# Values estimated by a neural network for real and hypothetical materials (not calculations)

We ran ML-r2SCAN on a learned potential's paths on vacancy-mediated Au self-diffusion in AgAu12Bi4 (P-1) (path: the easiest) and found that its activation energy for migration is 0.40 eV.
We ran ML-r2SCAN on a learned potential's paths on S diffusing interstitially in Ca3SSn (Pm-3m) (ion charge: -2, path: the easiest) and found that its activation energy for migration is 0.65 eV.
When vacancy-mediated Te self-diffusion in GeTe2Y3 (C2/c) (path: the easiest) is calculated with ML-r2SCAN+rVV10 on a learned potential's paths, the activation energy for migration is 2.16 eV.
When Zn diffusing interstitially in Se3TeZn4 (P-43m) (ion charge: 2, path: the easiest) is calculated with ML-r2SCAN+rVV10 on a learned potential's paths, the activation energy for migration is 0.47 eV.